Machine-learning estimates, not calculations

TaB(111) (Cmcm)/Sn(101) (I4_1/amd) by estimated r2SCAN+rVV10 → work of interfacial separation 2.37 J m⁻²